A fitted model's guesses for known or invented materials (not calculations)

formula & symmetry & system & theory & remark & result \\
\hline
Ir(111) on CaTiO3(100) (orthorhombic perovskite structure) & - & - & ML-r²SCAN+rVV10 with HSE06 band edges & - & electron barrier 0.51 eV \\
amorphous Sb35Si16Te49 & - & - & ML-r²SCAN+D3 & a learned potential made the glass & formation energy 0.05 eV/atom \\
GeB$_5$As$_4$(121) surface & I$\bar{4}$ & - & ML-r²SCAN+rVV10 & - & work function 5.10 eV \\
Re$_3$Pt on an a-HfSiO$_4$ substrate & - & - & ML-r2SCAN meta-GGA & a learned potential made the glass; this method failed a lab check & effective work function 4.68 eV \\
Se$_2$PtCu(110) surface & P4/mmm & - & ML-RPBE & - & adsorption energy of Cl by RPBE 0.10 eV \\
LaAl(CoO$_3$)$_2$ & R$\bar{3}$ & - & ML-r2SCAN meta-GGA & - & hole mass 4.6 m_e \\
Mg$_3$Pt$_4$In & I4/mmm & - & ML-r2SCAN meta-GGA & - & shear modulus 65 GPa \\
Ca$_6$ZrO$_8$ & Fm$\bar{3}$m & Gd$_{\mathrm{Ca}}$ & an ML model of the study of a defect (r²SCAN, against HSE06's band edges) & further charges may be stable & defect's formation energy in mid-gap, under the growth that favours it -1.60 eV \\
BaAl$_2$O$_4$ & Fd$\bar{3}$m & N$_{\mathrm{O}}$ & ML-r²SCAN with HSE06 band edges & further charges may be stable & transition level above valence band (0/-1) 2.10 eV \\
Ag$_2$Ir$_2$O$_7$(011) surface & Imma & - & ML-r2SCAN meta-GGA & - & work function 6.18 eV \\
YRhAl & Pnma & (101) surface & ML-r2SCAN meta-GGA & - & adsorption energy of N by r2SCAN -1.42 eV \\
DyTa$_{16}$Fe$_2$Si$_2$Pt$_2$ & P$\bar{1}$ & - & ML-r2SCAN meta-GGA & - & bulk modulus 202 GPa \\
Ba$_5$Ag$_4$Sb$_3$SCl$_3$ & P$\bar{1}$ & - & ML-HSE06 hybrid DFT & - & predicted band gap 0.98 eV \\
a-TaYO$_4$–SiGe$_3$ interface & - & - & ML-r²SCAN with hybrid band edges & a learned potential made the glass; this method failed a lab check & electron barrier 1.89 eV \\
CaY$_2$SiC & P4/mmm & - & ML-HSE06 hybrid DFT & - & predicted band gap 0.00 eV \\
crystalline NiVN2 on amorphous Al2O3 & - & - & ML-r2SCAN meta-GGA & a learned potential made the glass & unrelaxed work of separation 1.25 J/m² \\
Cs$_6$BaF$_8$ & Fm$\bar{3}$m & - & ML-HSE06 hybrid DFT & without LO-TO splitting & top optical phonon 302 cm-1 \\
Sr3AlP3 & P63/m & - & ML-r2SCAN meta-GGA & - & electronic permittivity by r2SCAN 6.69 \\
non-crystalline Hf$_{0.92}$Nb$_{0.05}$Al$_{0.03}$O$_{2.01}$ & - & - & ML-r²SCAN+rVV10 & a learned potential made the glass & formation energy -3.67 eV/atom \\
Al$_9$Tl$_6$B$_{12}$As$_{17}$ & I4/mmm & - & ML-r²SCANh & without LO-TO splitting & top optical phonon 823 cm-1 \\
BaHo$_2$PtO$_5$(210) surface & P4/mbm & from the bulk band edges & ML-HSE06 hybrid DFT & 4f levels left out & ionization energy 4.76 eV \\
Pd2B on Ge(110) & - & - & ML-r2SCAN meta-GGA & - & interface energy 0.29 J/m² \\
BiGa$_7$Li$_8$F$_{48}$ & P$\bar{1}$ & - & ML-r²SCAN+U & - & predicted band gap 1.77 eV \\
non-crystalline Al$_{0.72}$P$_{0.22}$Mg$_{0.06}$O$_{1.69}$ & - & - & ML-r²SCAN+rVV10 & a learned potential made the glass & Young's modulus 117 GPa \\